Estimated by a model fitted to DFT

| Compound | Method | Ideal work of separation (W_sep) [J m-2] |
|---|---|---|
| SrHg(100) on top of Nb(100) | ML-r²SCAN+rVV10 | 2.27 |